BaMo2O7 (P21), Bi on Mo's site
functional: an ML model of the study of a defect (r2SCAN, against HSE06's band edges)
remark: further charges may be stable
energy of formation of the defect with the Fermi energy at the gap centre, in the growth limit that favours it: 3.55 eV

non-crystalline Si0.54B0.46OxNy (N/(N+O) = 0.83)
functional: ML-r2SCAN+rVV10
remark: a learned potential made the glass
Young's modulus of elasticity: 185 GPa

K2Na5Li5Au2F2 (P4/mmm)
functional: ML-rev-vdW-DF2
estimated band-gap energy: 0.00 eV

6H-SiC(000-1) contacted by SnSi
functional: ML-DFT-r2SCAN
interfacial energy per unit area (γ_int): 1.55 J/m^2